Approximate values from a learned model for possibly hypothetical materials.

When a cubic Ge (111)/cubic InSb (111)A heterostructure is calculated with ML-r²SCAN+rVV10 with HSE06 band edges, the CBM of the film relative to the substrate is 0.8 eV.